Compound & Theory & Remark & Static dielectric constant \\
\hline
amorphous Al87Ta13 oxide & ML-r2SCAN meta-GGA & a learned potential made the glass & 9.9 \\
amorphous hafnium titanium oxide (Ti/(Hf+Ti) = 0.42) & ML-r2SCAN meta-GGA & a learned potential made the glass & 22.8 \\
a-Zr-La-Al-B-O-N (cation ratio Zr:La:Al:B = 51:18:17:14, N/(N+O) = 0.35) & ML-r2SCAN meta-GGA & a learned potential made the glass & 21.7 \\
a-AlBSiO$_{x}$ (Al:B:Si = 60:24:16) & ML-r2SCAN meta-GGA & a learned potential made the glass & 6.37 \\
a-Ge–Se–S (39 at.% Ge, 51 at.% Se and 10 at.% S) & ML-r2SCAN meta-GGA & a learned potential made the glass & 11.4 \\
amorphous Al68Zr21Y6Hf5 oxynitride with 46% N & ML-r2SCAN meta-GGA & a learned potential made the glass & 14.7 \\
a-PbGeTiTaO$_{x}$ (Pb:Ge:Ti:Ta = 46:28:22:4) & ML-r2SCAN meta-GGA & a learned potential made the glass & 18.5 \\
amorphous Ge92Ta8 oxide & ML-r2SCAN meta-GGA & a learned potential made the glass & 6.34 \\
amorphous Nb25.1Hf4.1O70.8 & ML-r2SCAN meta-GGA & a learned potential made the glass & 22.4 \\
a-TeCaTaO$_{x}$ (Te:Ca:Ta = 64:28:8) & ML-r2SCAN meta-GGA & a learned potential made the glass & 16.9 \\
a-LaGaTiAlO$_{x}$ (La:Ga:Ti:Al = 37:29:19:15) & ML-r2SCAN meta-GGA & a learned potential made the glass & 18.1 \\
a-TaLaSiO$_{x}$ (Ta:La:Si = 73:15:12) & ML-r2SCAN meta-GGA & a learned potential made the glass & 16.8 \\
a-Si:H (41 at.% H, ρ = 1.818 g/cm³) & ML-r2SCAN meta-GGA & a learned potential made the glass & 9.4 \\
a-NbLaHfO$_{x}$ (Nb:La:Hf = 46:42:12) & ML-r2SCAN meta-GGA & a learned potential made the glass & 22.6 \\
a-HfYO$_{x}$ (Hf:Y = 82:18) & ML-r2SCAN meta-GGA & a learned potential made the glass & 19.2 \\
amorphous Zr78Ge22 oxide & ML-r2SCAN meta-GGA & a learned potential made the glass & 19.5 \\
a-AlSrCaO$_{x}$ (Al:Sr:Ca = 81:13:6) & ML-r2SCAN meta-GGA & a learned potential made the glass & 9.1 \\
a-InAlSnWO$_{x}$ (In:Al:Sn:W = 54:24:14:8) & ML-r2SCAN meta-GGA & a learned potential made the glass & 14.6 \\
amorphous magnesium zinc oxide (Zn/(Mg+Zn) = 0.37) & ML-r2SCAN meta-GGA & a learned potential made the glass & 10.6 \\
a-Si-Mg-B-O-N (cation ratio Si:Mg:B = 78:17:5, N/(N+O) = 0.35) & ML-r2SCAN meta-GGA & a learned potential made the glass & 6.46 \\
amorphous aluminum boron oxide (Al$_{0.9}$B$_{0.1}$O$_{1.5}$) & ML-r2SCAN meta-GGA & a learned potential made the glass & 8.0 \\
amorphous Al92P8 oxide & ML-r2SCAN meta-GGA & a learned potential made the glass & 7.9 \\
a-PZnBO$_{x}$ (P:Zn:B = 66:18:16) & ML-r2SCAN meta-GGA & a learned potential made the glass & 5.31 \\
a-Si–Sb–Se (14 at.% Si, 42 at.% Sb and 44 at.% Se) & ML-r2SCAN meta-GGA & a learned potential made the glass & 18.9 \\
a-In-Sn-Zn-O (cation ratio In:Sn:Zn = 80:10:10) & ML-r2SCAN meta-GGA & a learned potential made the glass & 15.9 \\
amorphous As49Si6Se22S23 & ML-r2SCAN meta-GGA & a learned potential made the glass & 9.9 \\
amorphous Ge13Sb11Se76 & ML-r2SCAN meta-GGA & a learned potential made the glass & 11.5 \\
amorphous As15Te54Se31 & ML-r2SCAN meta-GGA & a learned potential made the glass & 25.1 \\
a-WBiO$_{x}$ (W:Bi = 54:46) & ML-r2SCAN meta-GGA & a learned potential made the glass & 18.0 \\
a-Si-Na-O-N (cation ratio Si:Na = 81:19, N/(N+O) = 0.61) & ML-r2SCAN meta-GGA & a learned potential made the glass & 7.45 \\
a-TaHfZrTiO$_{x}$ (Ta:Hf:Zr:Ti = 53:24:12:11) & ML-r2SCAN meta-GGA & a learned potential made the glass & 19.7 \\
a-ZnGaO$_{x}$ (Zn:Ga = 69:31) & ML-r2SCAN meta-GGA & a learned potential made the glass & 12.1 \\